{"formula": "Ag1 Al2 As1", "sg": "P2/m", "xc": "ML-r2SCAN", "interband ε2 (0.5 eV)": 18.4}
{"formula": "As3 S1 Te2 Y6", "sg": "C2/m", "xc": "ML-r2SCAN+rVV10", "interband ε2 (0.5 eV)": 16.6}
{"formula": "Al1 As1 S2 Sc4", "sg": "I-4m2", "xc": "ML-r2SCAN", "interband ε2 (0.5 eV)": 34.7}
{"formula": "Pt3 Rh13", "sg": "Amm2", "xc": "ML-r2SCAN", "interband ε2 (0.5 eV)": 161}
{"formula": "Al4 Ca1 Ir1", "sg": "Cmcm", "xc": "ML-r2SCAN", "interband ε2 (0.5 eV)": 71}
{"formula": "Ti5Fe4In2", "sg": "Cmmm", "xc": "ML-r2SCAN", "interband ε2 (0.5 eV)": 56}
{"formula": "Fe5 Ni1 Pd1 Zr1", "sg": "F-43m", "xc": "ML-r2SCAN", "interband ε2 (0.5 eV)": 71}
{"formula": "In2 Pd5 Y1", "sg": "I4/mmm", "xc": "ML-r2SCAN", "interband ε2 (0.5 eV)": 42.5}
{"formula": "Ag1 Si1 Y1", "sg": "C2", "xc": "ML-r2SCAN", "interband ε2 (0.5 eV)": 21.1}
{"formula": "Ca1 Ni4 Si4 Y1", "sg": "P4/mmm", "xc": "ML-r2SCAN", "interband ε2 (0.5 eV)": 69}
{"formula": "Al4 Pd5 Ta1", "sg": "P4/mmm", "xc": "ML-r2SCAN", "interband ε2 (0.5 eV)": 66}
{"formula": "In1 Ir5 Pd6", "sg": "Immm", "xc": "ML-r2SCAN", "interband ε2 (0.5 eV)": 187}
{"formula": "Al2 La1 Zn1", "sg": "P4/mmm", "xc": "ML-r2SCAN", "interband ε2 (0.5 eV)": 32.6}
{"formula": "Y4Nb18Al21Ga3Ni6", "sg": "C2", "xc": "ML-r2SCAN", "interband ε2 (0.5 eV)": 74}
{"formula": "Ca3Cu4In2Ga2", "sg": "Cmmm", "xc": "ML-r2SCAN", "interband ε2 (0.5 eV)": 71}
{"formula": "Cu2 In5 La8 Ni6", "sg": "P-6m2", "xc": "ML-r2SCAN", "interband ε2 (0.5 eV)": 69}